Estimated by a model fitted to DFT

1. tetragonal Sn (100)/hexagonal Ta2AlC (0001) stack: estimated r2SCAN+rVV10 work of separation 3.28 J/m²
2. hexagonal Be (0001)/rhombohedral CaSnF6 (01-12) stack: estimated r2SCAN+rVV10 (remark: this method failed a lab check: work of separation) work of separation 0.63 J/m²
3. AlB2-type YSi2 (10-11)/CrB-type TaB (010) stack: estimated r2SCAN+rVV10 work of separation 3.67 J/m²
4. orthorhombic Ni3B (010)/orthorhombic ZnGeN2 (100) stack: estimated r2SCAN+rVV10 (remark: this method failed a lab check: work of separation) work of separation 2.85 J/m²
5. hexagonal Sr (10-10)/anti-ThCr2Si2-type La2BiO2 (101) stack: estimated r2SCAN+rVV10 work of separation 1.73 J/m²
6. L12 NbIr3 (110)/cubic Li2Te (111) stack: estimated r2SCAN+rVV10 (remark: this method failed a lab check: work of separation) work of separation 2.07 J/m²
7. C40 NbGe2 (0001)/body-centered tetragonal In (101) stack: estimated r2SCAN+rVV10 work of separation 1.69 J/m²
8. tetragonal MoO2 (100)/orthorhombic Pd3Te2 (110) stack: estimated r2SCAN+rVV10 work of separation 0.62 J/m²
9. monoclinic Ni3Sn4 (001)/cubic LaMg2 (100) stack: estimated r2SCAN+rVV10 work of separation 2.11 J/m²
10. hexagonal Ti (0001)/rhombohedral RbDyO2 (0001) stack: estimated r2SCAN+rVV10 (remark: this method failed a lab check: work of separation) work of separation 0.43 J/m²
11. AgMg(110) on LiCl(110) (rock salt structure): estimated r2SCAN+rVV10 (remark: this method failed a lab check: a work of adhesion's change between two substrates) work of separation 0.38 J/m²
12. tetragonal PrSF (001)/stannite Cu2CdSnTe4 (001) stack: estimated r2SCAN+rVV10 work of separation 0.43 J/m²
13. hexagonal LiPd (0001)/C15 MgCu2 (110) stack: estimated r2SCAN+rVV10 work of separation 2.9 J/m²
14. cubic CsBr (100)/chalcopyrite MgGeAs2 (001) stack: estimated r2SCAN+rVV10 work of separation 0.8 J/m²
15. Pm-3m YPt3(110) on Fd-3m PrPt2(110): estimated r2SCAN+rVV10 work of separation 4.21 J/m²
16. α-V3S (110)/cubic Ag2O (100) stack: estimated r2SCAN+rVV10 (remark: this method failed a lab check: work of separation) work of separation 3.76 J/m²